ML-r2SCAN gives Mg3Zn2Ir (P4/mnc) an absorptance averaged over the solar spectrum in the opaque limit of 28 %.

ML-r2SCAN predicts that Rh2MnSb (I4/mmm) has an absorptance averaged over the solar spectrum in the opaque limit of 47 %.

ML-r2SCAN gives zirconium dihydride (Fm-3m) an absorptance averaged over the solar spectrum in the opaque limit of 44 %.

ML-r²SCAN+rVV10 gives Sc3Ag (R-3m) an absorptance averaged over the solar spectrum in the opaque limit of 45 %.

ML-r2SCAN gives DyTiY2As4 (P2/m) an absorptance averaged over the solar spectrum in the opaque limit of 59 %.

ML-r2SCAN gives Ir2BaSi2 (I4/mmm) an absorptance averaged over the solar spectrum in the opaque limit of 54 %.

ML-r2SCAN gives Al27Nb4Si8Ge9 (P4mm) an absorptance averaged over the solar spectrum in the opaque limit of 37 %.

ML-r2SCAN gives AuSn8Ni5Th2Sr2 (Amm2) an absorptance averaged over the solar spectrum in the opaque limit of 45 %.

ML-r2SCAN predicts that In2Ir2Ca2B (Fmmm) has an absorptance averaged over the solar spectrum in the opaque limit of 47 %.

ML-r2SCAN predicts that Co12Ta2Y3P7 (P6_3mc) has an absorptance averaged over the solar spectrum in the opaque limit of 47 %.

ML-r2SCAN predicts that TaPGaN (P1) has an absorptance averaged over the solar spectrum in the opaque limit of 54 %.

ML-r2SCAN gives CrMn6N4 (P63/mcm) an absorptance averaged over the solar spectrum in the opaque limit of 48 %.

ML-r2SCAN gives Sn2Ru2Zr (Pmmn) an absorptance averaged over the solar spectrum in the opaque limit of 49 %.

ML-r2SCAN gives Zr2Os2Th (Fddd) an absorptance averaged over the solar spectrum in the opaque limit of 41 %.

ML-r²SCAN+rVV10 gives EuLa6As5 (C2/m) an absorptance averaged over the solar spectrum in the opaque limit of 66 %.

ML-r2SCAN predicts that Y2B3Te3Pd2 (Immm) has an absorptance averaged over the solar spectrum in the opaque limit of 59 %.

ML-r2SCAN predicts that BiGa4In3Sr8 (P2_1/m) has an absorptance averaged over the solar spectrum in the opaque limit of 50 %.

ML-r2SCAN predicts that ordered Ca0.25Sr0.75Zn (P4/mmm) has an absorptance averaged over the solar spectrum in the opaque limit of 31 %.

ML-r2SCAN predicts that Ag2Eu2Ca (P4/mbm) has an absorptance averaged over the solar spectrum in the opaque limit of 35 %.

ML-r²SCAN+rVV10 gives RhSc2Sb (P2_1/m) an absorptance averaged over the solar spectrum in the opaque limit of 48 %.

ML-r2SCAN gives ZrNi3GeRh4Au (R-3m) an absorptance averaged over the solar spectrum in the opaque limit of 39 %.

ML-r2SCAN gives Sn3Cu2V3La (P4/mmm) an absorptance averaged over the solar spectrum in the opaque limit of 49 %.

ML-r²SCAN+rVV10 gives Th2KSe6 (Immm) an absorptance averaged over the solar spectrum in the opaque limit of 58 %.

ML-r2SCAN gives Y2SnAuSc4 (Amm2) an absorptance averaged over the solar spectrum in the opaque limit of 47 %.

ML-r2SCAN predicts that AlAg5 (P4/mmm) has an absorptance averaged over the solar spectrum in the opaque limit of 18 %.

ML-r2SCAN predicts that Y6CoAs2 (P-62m) has an absorptance averaged over the solar spectrum in the opaque limit of 52 %.

ML-r2SCAN gives Sn2IrZr6 (P-62m) an absorptance averaged over the solar spectrum in the opaque limit of 44 %.

ML-r2SCAN gives Ga2AuPrBa (Imm2) an absorptance averaged over the solar spectrum in the opaque limit of 45 %.

ML-r2SCAN predicts that PdCoTiGa (F-43m) has an absorptance averaged over the solar spectrum in the opaque limit of 48 %.

ML-r2SCAN gives Bi3Ga4Y2 (Cmce) an absorptance averaged over the solar spectrum in the opaque limit of 32 %.

ML-r2SCAN gives Pd9Ni6Cu (Pm-3m) an absorptance averaged over the solar spectrum in the opaque limit of 27 %.

ML-r2SCAN predicts that Cr3CuSe6 (I4_1/amd) has an absorptance averaged over the solar spectrum in the opaque limit of 63 %.